Estimates from a network trained on simulations.

We ran ML-r2SCAN with hybrid band edges on amorphous Be2Ga2O5 on a GaN substrate (remark: a learned potential made the glass; this method failed a lab check) and found that its conduction band offset (CBO, Be2Ga2O5 minus GaN) is 1.35 eV. When amorphous Ca2Ga2O5 on an InGaAs2 substrate is calculated with ML-r2SCAN with hybrid band edges (remark: a learned potential made the glass; this method failed a lab check), the conduction band offset (CBO, Ca2Ga2O5 minus InGaAs2) is 1.79 eV. We ran ML-r2SCAN with hybrid band edges on amorphous Be0.9In0.1O1.05 on GaN (remark: a learned potential made the glass; this method failed a lab check) and found that its conduction band offset (CBO, Be0.9In0.1O1.05 minus GaN) is 1.50 eV. When amorphous La0.8P0.2O1.7 on 4H-SiC is calculated with ML-r2SCAN with hybrid band edges (remark: a learned potential made the glass; this method failed a lab check), the conduction band offset (CBO, La0.8P0.2O1.7 minus 4H-SiC) is 1.13 eV.